# Approximate values from a learned model for real and hypothetical materials

SbNOF6 (space group R3), Mg on Sb's site by ML-DD-RSH-CAM (remark: further charges may be stable) => transition level ε(−1/0) measured from the VBM 4.64 eV
KLi3HfO4 (space group I41/a), Y on Hf's site by ML-r2SCAN with HSE06 band edges (remark: further charges may be stable) => transition level ε(−1/0) measured from the VBM 1.74 eV
MgCd3Se4 (space group P-43m), Se on Mg's site by ML-r2SCAN+rVV10 with HSE06 band edges (remark: further charges may be stable) => transition level ε(−1/0) measured from the VBM 1.82 eV
WMoSe2S2 (space group P-6m2), Sc on W's site by ML-r2SCAN+rVV10 with HSE06 band edges (remark: further charges may be stable) => transition level ε(−1/0) measured from the VBM 0.13 eV
Hf₃Sc₃In₃Sn₂S₁₈ (space group C2/c, no. 15), vacancy on the hafnium sublattice by ML-r2SCAN with HSE06 band edges (remark: further charges may be stable) => transition level ε(−1/0) measured from the VBM 0.59 eV
AgCuZnSiTe4 (space group I-4), Mn on Si's site by ML-r2SCAN+rVV10 with HSE06 band edges (remark: further charges may be stable) => transition level ε(−1/0) measured from the VBM 0.26 eV
ordered In₀.₅Al₀.₅N (space group Pna2₁, no. 33), chromium-for-aluminum substitution by ML-hybrid DFT (HSE06) (remark: further charges may be stable) => transition level ε(−1/0) measured from the VBM 2.78 eV
ordoñezite (zinc antimonate), nitrogen-for-oxygen substitution by ML-r2SCAN with HSE06 band edges (remark: further charges may be stable) => transition level ε(−1/0) measured from the VBM 2.47 eV
La₂Cu₂O₂TeS (space group P4mm, no. 99), zinc-for-lanthanum substitution by ML-r2SCAN with HSE06 band edges (remark: further charges may be stable) => transition level ε(−1/0) measured from the VBM 0.00 eV
Ga4Te3Se (space group P63/mmc), Ga vacancy by ML-r2SCAN+rVV10 with HSE06 band edges (remark: further charges may be stable) => transition level ε(−1/0) measured from the VBM 0.00 eV
calcium vanadate fluoride (space group P6₃/m, no. 176), oxygen-on-fluorine antisite defect by ML-r2SCAN with HSE06 band edges (remark: further charges may be stable) => transition level ε(−1/0) measured from the VBM 2.71 eV
CaSc₂Pt₂O₈ (space group P1̄, no. 2), scandium-on-platinum antisite defect by ML-DD-RSH-CAM (remark: further charges may be stable) => transition level ε(−1/0) measured from the VBM 1.12 eV
Sr₉Cu₂Zn₄O₁₄ (space group C2/m, no. 12), copper-on-zinc antisite defect by ML-DD-RSH-CAM (remark: further charges may be stable) => transition level ε(−1/0) measured from the VBM 3.66 eV
AgCuHgSiS₄ (space group I4̄, no. 82), palladium-for-silver substitution by ML-hybrid DFT (HSE06) (remark: further charges may be stable) => transition level ε(−1/0) measured from the VBM 1.22 eV
Ba3SbN (space group P63/mmc), Te on Sb's site by ML-hybrid DFT (HSE06) (remark: further charges may be stable) => transition level ε(−1/0) measured from the VBM 1.65 eV
Ag₂MgSnS₄ (space group I4̄, no. 82), niobium-for-tin substitution by ML-r2SCAN with HSE06 band edges (remark: further charges may be stable) => transition level ε(−1/0) measured from the VBM 2.10 eV
CaZr₂O₅ (space group Pnma, no. 62), vacancy on the zirconium sublattice by ML-r2SCAN with HSE06 band edges (remark: further charges may be stable) => transition level ε(−1/0) measured from the VBM 1.68 eV
ordered W₀.₅Mo₀.₅S₂ (space group P6̄m2, no. 187), fluorine-for-sulfur substitution by ML-r2SCAN+rVV10 with HSE06 band edges (remark: further charges may be stable) => transition level ε(−1/0) measured from the VBM 1.37 eV
copper dioxide (space group Pa3̄, no. 205), interstitial hydrogen by ML-hybrid DFT (HSE06) (remark: further charges may be stable) => transition level ε(−1/0) measured from the VBM 1.22 eV
lithium hexafluorophosphate (space group R3̄, no. 148), fluorine interstitial by ML-r2SCAN with HSE06 band edges (remark: further charges may be stable) => transition level ε(−1/0) measured from the VBM 4.21 eV
ordered InAs₀.₅P₀.₅ (space group I4̄2d, no. 122), iron-for-indium substitution by ML-r2SCAN+rVV10 with HSE06 band edges (remark: further charges may be stable) => transition level ε(−1/0) measured from the VBM 0.67 eV
Mg₂ZnAs₂ (space group Ibam, no. 72), magnesium-on-arsenic antisite defect by ML-hybrid DFT (HSE06) (remark: further charges may be stable) => transition level ε(−1/0) measured from the VBM 0.82 eV
CaGaNS (space group Cc, no. 9), iron-for-gallium substitution by ML-DD-RSH-CAM (remark: further charges may be stable) => transition level ε(−1/0) measured from the VBM 2.40 eV
Ag₂CdSiSe₄ (space group C2, no. 5), iron-for-silicon substitution by ML-r2SCAN with HSE06 band edges (remark: further charges may be stable) => transition level ε(−1/0) measured from the VBM 0.55 eV